{"formula": "Hf3CO", "sg": "R3m, no. 160", "xc": "ML-DFT (r2SCAN)", "interband contribution to ε2 at 2 eV": 15.5}
{"formula": "SrRhGaPb2", "sg": "I-4m2, no. 119", "xc": "ML-DFT (r2SCAN)", "interband contribution to ε2 at 2 eV": 19.1}
{"formula": "Ga3Si34Sb6Mo6", "sg": "C2/m", "xc": "ML-DFT (r2SCAN)", "interband contribution to ε2 at 2 eV": 12.8}
{"formula": "Ti5CSe4", "sg": "Immm, no. 71", "xc": "ML-DFT (r2SCAN)", "interband contribution to ε2 at 2 eV": 10.9}
{"formula": "Pr3Co3Ga", "sg": "Cmcm, no. 63", "xc": "ML-DFT (r2SCAN)", "interband contribution to ε2 at 2 eV": 23.6}
{"formula": "Zr3Ni4Sn2", "sg": "P-62m", "xc": "ML-DFT (r2SCAN)", "interband contribution to ε2 at 2 eV": 24.0}
{"formula": "Ga4GeTe2Se", "sg": "P2/m, no. 10", "xc": "ML-DFT (r2SCAN)", "interband contribution to ε2 at 2 eV": 16.9}
{"formula": "CuIr5S8", "sg": "F-43m", "xc": "ML-DFT (r2SCAN)", "interband contribution to ε2 at 2 eV": 8.5}
{"formula": "Y5In3Co4", "sg": "P4/mbm, no. 127", "xc": "ML-DFT (r2SCAN)", "interband contribution to ε2 at 2 eV": 20.0}
{"formula": "SrZrSn", "sg": "I4/mmm, no. 139", "xc": "ML-DFT (r2SCAN)", "interband contribution to ε2 at 2 eV": 14.2}
{"formula": "ScNSi2", "sg": "Cmcm, no. 63", "xc": "ML-DFT (r2SCAN)", "interband contribution to ε2 at 2 eV": 15.8}
{"formula": "Eu2O2Se", "sg": "P-3m1, no. 164", "xc": "ML-DFT (r2SCAN)", "interband contribution to ε2 at 2 eV": 0.88}
{"formula": "Ni2IrBi6", "sg": "P-31m, no. 162", "xc": "ML-DFT (r2SCAN)", "interband contribution to ε2 at 2 eV": 31.1}
{"formula": "IrCu3", "sg": "Pm-3m, no. 221", "xc": "ML-DFT (r2SCAN)", "interband contribution to ε2 at 2 eV": 20.3}
{"formula": "Sr2Pd5Sb2", "sg": "P4/mmm", "xc": "ML-DFT (r2SCAN)", "interband contribution to ε2 at 2 eV": 13.7}
{"formula": "AuZn4Pb3", "sg": "R3m, no. 160", "xc": "ML-r²SCAN+rVV10", "interband contribution to ε2 at 2 eV": 26.6}
{"formula": "LiTi6Nb6C8S8", "sg": "R-3m, no. 166", "xc": "ML-DFT (r2SCAN)", "interband contribution to ε2 at 2 eV": 6.9}
{"formula": "La2AlAuC", "sg": "P4/mmm, no. 123", "xc": "ML-DFT (r2SCAN)", "interband contribution to ε2 at 2 eV": 14.4}
{"formula": "TmNiGa", "sg": "Pnma, no. 62", "xc": "ML-DFT (r2SCAN)", "interband contribution to ε2 at 2 eV": 16.4}
{"formula": "La9Ta4Zn3N4", "sg": "C2/m, no. 12", "xc": "ML-DFT (r2SCAN)", "interband contribution to ε2 at 2 eV": 18.3}
{"formula": "Zr3Mn4Mo", "sg": "Imm2, no. 44", "xc": "ML-DFT (r2SCAN)", "interband contribution to ε2 at 2 eV": 25.5}
{"formula": "SrNiPd2", "sg": "P4/mmm, no. 123", "xc": "ML-DFT (r2SCAN)", "interband contribution to ε2 at 2 eV": 16.4}
{"formula": "La6Sc4Al5Si20Ir15", "sg": "P3m1", "xc": "ML-DFT (r2SCAN)", "interband contribution to ε2 at 2 eV": 13.2}
{"formula": "Y6P2NS3", "sg": "C2/m, no. 12", "xc": "ML-r²SCAN+rVV10", "interband contribution to ε2 at 2 eV": 1.54}